Machine-learning estimates, not calculations

4H-SiC (P63mc), nearest-neighbour pair of the F_i defect and substitutional Al on the C site; surrogate HSE06; defect-pair binding energy for Al_C(+1) + F_i(-1) → Al_C–F_i(0) 1.82 eV
HfZrO4 (Pc), first-neighbour pair formed by the Hf vacancy and the O interstitial, an ordered alloy; estimated HSE06; energy released by the reaction v_Hf(-4) + O_i(0) → v_Hf–O_i(-4) 1.29 eV